Estimated by a model fitted to DFT

Within estimated r2SCAN, Zn_Zr with a neighbouring V_Zr in the -6 charge state in ZrO2 (tetragonal) is found to have an energy barrier for diffusion (excluding formation) of 2.55 eV. Within ML-predicted r2SCAN, the Te_O–V_O complex, q = +2 in Al2O3 (corundum) is found to have a migration enthalpy of 3.38 eV. Ta in interstitial configuration carrying total charge 0 in litharge-type SnO was studied in ML-r2SCAN, where its migration enthalpy equals 1.17 eV. Mobile interstitial O carrying total charge +2 in diamond was studied in ML-predicted r2SCAN, where its migration barrier equals 3.89 eV. Vacancy-mediated N_C (V_C partner) in the 0 charge state in SiC (space group P63mc) (4H) was studied in ML-estimated r2SCAN, where its activation energy for migration equals 4.05 eV. Mobile interstitial Pd, q = 0 in YF3 (orthorhombic) was studied in ML-r2SCAN, where its kinetic barrier to long-range diffusion equals 0.79 eV. Diffusing Ge interstitials, q = 0 in SrTiO3 (space group I4/mcm) (tetragonal) was studied in surrogate r2SCAN, where its migration energy equals 0.94 eV. Ti-site As with an adjacent Ti vacancy in TiSi2 (C54) was studied in ML-predicted r2SCAN, where its migration energy equals 3.61 eV. Within ML-estimated r2SCAN, the interstitial Zr atom with charge +2 in zinc-blende CdTe is found to have a migration barrier of 1.24 eV.